Estimates for ideal, clean interfaces

MgTe₂(100)/LiOH(001) interface / ML-r2SCAN+rVV10 / work of separation 0.2 J/m2
Rb₂PtCl₆(100)/SnO₂(100) interface / ML-r2SCAN+rVV10 / work of separation 0.23 J/m2